Crystal	Space group	Theory	cv at 298 K [J g⁻¹ K⁻¹]
La2MnFeS6	P2_1/c	ML-r²SCAN	0.397
Mg3AlP3	Pnma	ML-r²SCAN	0.799
CdDy2Te4	Fd-3m	ML-r²SCAN+rVV10	0.178
MgB2S4	P4_2/m	ML-r²SCAN+rVV10	0.757